Q: What does ML-DFT (r2SCAN) give for Co and Se on each other's sites in Co3Se2 (space group R32) (charge: 0)?
A: The energy to exchange two nearby atoms is 4.88 eV.

Q: What does ML-r²SCAN+rVV10 give for paired Se-on-In and In-on-Se antisites in In2Se2S (space group R-3m) (charge: 0)?
A: The energy to exchange two nearby atoms is 2.96 eV.

Q: What does ML-r²SCAN+U give for paired Sr-on-Fe and Fe-on-Sr antisites in SrFe(CO3)2 (space group R-3) (charge: 0)?
A: The energy to exchange two nearby atoms is 1.69 eV.

Q: What does ML-r²SCAN+rVV10 give for paired Cr-on-Tl and Tl-on-Cr antisites in TlCr5Se8 (space group C2/m) (charge: 0)?
A: The energy to exchange two nearby atoms is 2.83 eV.

Task: estimate the ML-DFT (r2SCAN) result for Ag and Sc on each other's sites in Sc3Ag2In4 (space group Amm2) (charge: 0).
Answer: energy to exchange two nearby atoms 1.02 eV

Q: What does ML-DFT (r2SCAN) give for paired Sc-on-Sb and Sb-on-Sc antisites in ScSnSbO6 (space group P4_2nm) (charge: 0)?
A: The energy to exchange two nearby atoms is 0.98 eV.

Task: estimate the ML-DFT (r2SCAN) result for paired Co-on-Ru and Ru-on-Co antisites in Co5Ru3 (space group C2/c) (charge: 0).
Answer: energy to exchange two nearby atoms -0.25 eV

Q: What does ML-r²SCAN+rVV10 give for Rb and B on each other's sites in Rb3BAs2 (space group Immm) (charge: 0)?
A: The energy to exchange two nearby atoms is 3.04 eV.

Q: What does ML-DFT (r2SCAN) give for paired Co-on-Ge and Ge-on-Co antisites in Co2GeS3 (space group Imm2) (charge: 0)?
A: The energy to exchange two nearby atoms is 1.72 eV.

Task: estimate the ML-DFT (r2SCAN) result for paired Zn-on-O and O-on-Zn antisites in Zn3(BO3)F3 (space group P6_3/m) (charge: 0).
Answer: energy to exchange two nearby atoms 8.38 eV

Q: What does ML-DFT (r2SCAN) give for paired Ge-on-Rh and Rh-on-Ge antisites in Rh5Ge2 (space group Ibam) (charge: 0)?
A: The energy to exchange two nearby atoms is 1.65 eV.

Q: What does ML-DFT (r2SCAN) give for paired Ge-on-Tl and Tl-on-Ge antisites in Pa2Tl3Ge5 (space group Ibam) (charge: 0)?
A: The energy to exchange two nearby atoms is 0.52 eV.